These calculated values have been blurred a little, so none is exact

1. O4SiZr (space group I41/amd), interstitial Ti diffusion, zircon-type, charge state +4: approximate HSE06 (remark: In r2SCAN a form with the displaced host atom further from the guest, or the host further rearranged, lies up to 0.6 eV below the lowest compact form) migration barrier (along [0 0 1]) 0.78 eV
2. S2W (space group P63/mmc), interstitial Cl diffusion, bulk 2H, charge state +1: approximate HSE06 migration barrier (within the (0 0 1) plane) 0.2 eV
3. MgO (space group Fm-3m), Ge migration by the interstitial mechanism, rock-salt, charge 0: approximate r2SCAN migration barrier (within the (1 1 1) plane) 0.11 eV
4. 4H-SiC (space group P63mc), Be on Si's site next to vanadium (V, which isn't a vacancy) on Si's site: approximate HSE06 binding energy (positive if they attract) (Fermi level at mid-gap) 0.56 eV
5. baddeleyite-type HfO2, complex formed by a La substitutional on Hf and the Li interstitial: approximate HSE06 (remark: some electrons of La_Hf–Li_i(-1) may be the host's own; some electrons of La_Hf–Li_i(-2) may be the host's own) transition level above valence band (-1/-2) 5.03 eV
6. cubic BN, complex formed by an O substitutional on N and a Si substitutional on B: approximate HSE06 binding energy (positive if they attract) (O_N(+1) + Si_B(+1) → O_N–Si_B(+2)) -0.79 eV
7. alpha-quartz GeO2, complex formed by a P substitutional on Ge and a vacant O site: approximate HSE06 (remark: P_Ge–v_O(0) is lower with its parts further apart) transition level below conduction band (0/-1) 0.65 eV
8. N2OSi2 (space group Cmc21), complex formed by a B substitutional on Si and a vacant O site: approximate HSE06 transition level below conduction band (0/-1) 2.15 eV
9. diamond cubic Si, complex formed by Au at a substitutional site and the Mn interstitial: approximate HSE06 transition level above valence band (+1/0) 0.01 eV
10. Pt (space group Fm-3m), C migration by the interstitial mechanism, fcc: approximate r2SCAN migration barrier (in all three dimensions) 1.36 eV
11. rutile SnO2 (space group P42/mnm), Ga on Sn's site next to Nb on Sn's site: approximate HSE06 binding energy (positive if they attract) (Fermi level at the valence band's top) -0.7 eV
12. wurtzite GaN (space group P63mc), complex formed by a Sn substitutional on Ga and a vacant N site: approximate HSE06 binding energy (positive if they attract) (Sn_Ga(+1) + v_N(0) → Sn_Ga–v_N(+1)) 1.12 eV
13. GaInO4Zn (space group P2/m), complex formed by a W substitutional on In and a vacant Ga site, ordered alloy phase: approximate HSE06 (remark: W_In–v_Ga can rearrange into a lower defect) transition level above valence band (+2/+1) 1.09 eV
14. ZnTe (space group F-43m), N on Te's site next to a vacancy of Zn: approximate HSE06 (remark: N_Te–v_Zn(+1) can rearrange into a lower defect; the host may rearrange around N_Te–v_Zn(+1); N_Te–v_Zn can rearrange into a lower defect) binding energy (positive if they attract) (N_Te(-1) + v_Zn(0) + 2 h⁺ → N_Te–v_Zn(+1)) 0.34 eV
15. wurtzite AlN (space group P63mc), Hf on Al's site next to interstitial N: approximate HSE06 transition level above valence band (0/-2) 4.7 eV
16. beta-N4Si3 (space group P63/m), complex formed by a P substitutional on Si and a Ti substitutional on Si: approximate HSE06 (remark: some electrons of P_Si–Ti_Si(-3) may be the host's own) binding energy (positive if they attract) (P_Si(-2) + Ti_Si(-1) → P_Si–Ti_Si(-3)) -0.18 eV